Estimates for ideal, clean interfaces

the NiAl (110)/Rh (110) interface was studied in surrogate r2SCAN+rVV10, where its W_sep equals 4.1 J m⁻². Within surrogate r2SCAN+rVV10, C2/m TiO(201) on P4/mmm NbIr(100) is found to have a W_sep of 3.73 J m⁻². CuZn(110) on Ti-ended Ti3SiC2(0001) (312 MAX structure) was studied in surrogate r2SCAN+rVV10 (remark: this method has passed no lab check, and failed one on pairs that react), where its W_sep equals 3.87 J m⁻². the ZrC (100)/ScPt3 (111) interface was studied in surrogate r2SCAN+rVV10, where its W_sep equals 2.75 J m⁻². Within surrogate r2SCAN+rVV10, the Fe (100)/Co2MnGe (111) interface is found to have a W_sep of 4.91 J m⁻². Within surrogate r2SCAN+rVV10, P21/m HfSe3(001) on Fm-3m BaTe(100) is found to have a W_sep of 0.32 J m⁻². P42/nmc Nb4O5(101) on Pmmn TaNi3(010) was studied in surrogate r2SCAN+rVV10, where its W_sep equals 3.28 J m⁻². the Ni3S2 (01-12)/Nb (110) interface was studied in surrogate r2SCAN+rVV10, where its W_sep equals 3.68 J m⁻². F-43m BeSe(110) on P3121 GeO2(10-10) was studied in surrogate r2SCAN+rVV10, where its W_sep equals 2 J m⁻². the hexagonal Co (10-10)/NaN3 (11-20) interface was studied in surrogate r2SCAN+rVV10 (remark: this method failed a lab check: work of separation), where its W_sep equals 0.85 J m⁻². Within surrogate r2SCAN+rVV10, the CrB4 (001)/Pb (111) interface is found to have a W_sep of 2.02 J m⁻². the LiTl (110)/SeO2 (100) interface was studied in surrogate r2SCAN+rVV10 (remark: this method failed a lab check: work of separation), where its W_sep equals 1.07 J m⁻². Within surrogate r2SCAN+rVV10, the Ag (111)/HfRu (110) interface is found to have a W_sep of 2.88 J m⁻². the HfB12 (110)/Fe3Al2Si4 (010) interface was studied in surrogate r2SCAN+rVV10, where its W_sep equals 3.99 J m⁻². the cubic CdS (110)/LiCoO2 (10-14) interface was studied in surrogate r2SCAN+rVV10, where its W_sep equals 0.84 J m⁻². the ZrIr3 (100)/Cu2ZnSnSe4 (100) interface was studied in surrogate r2SCAN+rVV10 (remark: this method failed a lab check: work of separation), where its W_sep equals 3.12 J m⁻². Within surrogate r2SCAN+rVV10, the ZrAl3 (001)/YPt3 (100) interface is found to have a W_sep of 6.02 J m⁻². the HfN (110)/La (111) interface was studied in surrogate r2SCAN+rVV10 (remark: this method has passed no lab check, and failed one on pairs that react), where its W_sep equals 3.14 J m⁻². the fcc Co (100)/Cu2CdSnTe4 (001) interface was studied in surrogate r2SCAN+rVV10 (remark: this method failed a lab check: work of separation), where its W_sep equals 1.95 J m⁻². Within surrogate r2SCAN+rVV10, the ScAl3 (100)/TiC (100) interface is found to have a W_sep of 2.39 J m⁻². the Ni3N (0001)/Ta5N6 (0001) interface was studied in surrogate r2SCAN+rVV10, where its W_sep equals 3.42 J m⁻². C2/c Cu6Sn5(001) on I-4 ZnGa2Se4(100) was studied in surrogate r2SCAN+rVV10 (remark: this method failed a lab check: work of separation), where its W_sep equals 0.66 J m⁻². the TiSi2 (010) [Cmcm]/Sr3BiN (110) interface was studied in surrogate r2SCAN+rVV10 (remark: this method failed a lab check: work of separation), where its W_sep equals 1.03 J m⁻². Within surrogate r2SCAN+rVV10, the Pt3Si (110)/tetragonal MoO2 (101) interface is found to have a W_sep of 2.42 J m⁻².